Machine-learning estimates, not calculations

{"compound": "wurtzite aluminum nitride", "system": "pair made of P at the Al position and Y at the Al position", "method": "estimated HSE06", "binding energy ((P_Al–Y_Al)^× from P_Al^× + Y_Al^×, > 0 is attractive) [eV]": 0.57}